| Formula | Space group | Case | Theory | Remark | Result |
|---|---|---|---|---|---|
| non-crystalline GaYON (35.7 at.% Ga, 4.9 at.% Y, 56.4 at.% O and 3 at.% N) | - | - | an ML model of a learned potential | - | mass per unit volume 4.4 g cm⁻³ |
| LuHf2ZrAl2N7 | Cmcm | (010) surface | ML-r²SCAN+rVV10 | - | ionization energy 4.6 eV |
| cubic BiAgBa2 | Fm-3m | - | ML-r²SCAN+rVV10 | without LO-TO splitting | highest optical phonon frequency at Γ 105 cm^-1 |
| trigonal La9Al3P8Pd20Rh3 | P3m1 | - | ML-DFT-r2SCAN | - | plasma frequency 2.3 eV |
| junction between In0.9375Al0.0625As0.9375Sb0.0625 and In0.3125Al0.1875Ga0.5As0.75Sb0.25 (substrate: InP(110)) | - | - | ML-HSE06+SOC | this method failed a lab check | conduction-band offset (In0.3125Al0.1875Ga0.5As0.75Sb0.25 minus In0.9375Al0.0625As0.9375Sb0.0625) 0.4 eV |
| orthorhombic VLa2BaN4 | Cmcm | (201) slab | ML-DFT-r2SCAN | - | E_vac − EF 2.1 eV |
| non-crystalline AlSiON (30.6 at.% Al, 13.1 at.% Si, 24.2 at.% O and 32 at.% N) | - | - | ML-r²SCAN with HSE06's shift | a learned potential made the glass; this method failed a lab check | predicted Eg (Tauc) 4.6 eV |
| trigonal RhPtCaO6 | P-31c | - | ML-DFT-r2SCAN | - | plasma frequency 0.9 eV |